Estimates, from a fitted model

Under ambient conditions, Al0.65Ga0.35 has an ML-estimated elastic constant c11 of 80 gigapascals.